Surrogate-model predictions

polar orthorhombic HfO2, Ca on Hf's site next to F on O's site by ML-HSE06 -> charge-neutral pair binding energy 4.99 eV
SiC (F-43m), C-site O with an adjacent C vacancy carrying total charge -2, 3C by ML-predicted HSE06 -> kinetic barrier to long-range diffusion 4.22 eV